Q: What does ML-r2SCAN+rVV10 give for ErGaTe2H2 [P-6m2]?
A: The heat of formation is -0.7 eV per atom.

Q: What does ML-r2SCAN+rVV10 give for InGa3Te5 [P2/m]?
A: The heat of formation is -0.4 eV per atom.